intermetallic Mn₉Be₆Mo₂₀ in P6̄2m by ML-r²SCAN → bulk modulus 194 GPa
Sc4MgP4S in I4/mmm by ML-r²SCAN → bulk modulus 97 GPa
RbMg₆(BF₄)F₁₂ in P1̄ by ML-r²SCAN → bulk modulus 44.2 GPa
Y₇InP₈O₃₂ in I4̄ by ML-r²SCAN → bulk modulus 146 GPa
Ti21Al3V40Ni14 in P4/mmm by ML-r²SCAN → bulk modulus 152 GPa
Ir31Si12 in P321 by ML-GGA-PBEsol → bulk modulus 308 GPa
ScGaAg₃Pt₃Rh in R3̄m by ML-r²SCAN → bulk modulus 158 GPa
In₂AlP₃ (indium aluminum phosphide) in Cc by ML-r²SCAN → bulk modulus 75 GPa
Fe₃Ni₇P₃S in Cmce by ML-r²SCAN → bulk modulus 180 GPa
RbSnCl₂F in P2₁/m by ML-r2SCAN+rVV10 → bulk modulus 17.0 GPa
Li3Eu4Ti3Rh6O24 in P-1 by ML-r²SCAN → bulk modulus 169 GPa
intermetallic Sc₆Ga₈CoCu₃ in Cmmm by ML-r²SCAN → bulk modulus 100 GPa
ZrTiBi4 in F-43m by ML-GGA-PBEsol → bulk modulus 76 GPa
intermetallic Rh₆AlLa₅ in Cmmm by ML-r²SCAN → bulk modulus 98 GPa
Sc₂Cr₆Pd₈C₉N₃ in Pm by ML-r2SCAN+rVV10 → bulk modulus 201 GPa
NbPt9Si2 in P4/mmm by ML-r²SCAN → bulk modulus 258 GPa
Sr₂AgAu₃As₄ (strontium silver gold arsenide) in P4̄m2 by ML-r²SCAN → bulk modulus 78 GPa
Ti₃CrC₄ (titanium chromium carbide) in Cmmm by ML-r²SCAN → bulk modulus 268 GPa
Sr2AlSn3 in Cm by ML-r²SCAN → bulk modulus 40.3 GPa
Sr₃₇Bi₆Te₁₈Se₁₄ in Fmm2 by ML-r2SCAN+rVV10 → bulk modulus 37.8 GPa
Mn₂CuB₂ (manganese copper boride) in P4/mbm by ML-r²SCAN → bulk modulus 200 GPa
Rh₄SiP₃ in Pm by ML-r²SCAN → bulk modulus 200 GPa
Tl₁₆SiGe₃C₄S₂₄ in P1̄ by ML-r²SCAN → bulk modulus 18.4 GPa
Pd₂CuAgB (palladium copper silver boride) in Cmm2 by ML-r²SCAN → bulk modulus 156 GPa
intermetallic Pa₅Ni₄In in P4/m by ML-GGA-PBEsol → bulk modulus 133 GPa
NiCu₄P₂ (nickel copper phosphide) in R3̄m by ML-r2SCAN+rVV10 → bulk modulus 148 GPa
Ni9V2O12 in C2/m by ML-r2SCAN+U → bulk modulus 198 GPa
intermetallic Sc₂Ni₃IrSn₄ in P6₃/mmc by ML-r²SCAN → bulk modulus 122 GPa
Zr4IrPt3Ni4 in Amm2 by ML-LDA → bulk modulus 223 GPa
Ni₂O(SeO₄) in I4₁/amd by ML-r2SCAN+U → bulk modulus 126 GPa
CuIr₄Au₂Si (copper iridium gold silicide) in P4/mmm by ML-r²SCAN → bulk modulus 249 GPa
LaGaSe₃ (lanthanum gallium selenide) in R3m by ML-r²SCAN → bulk modulus 29.8 GPa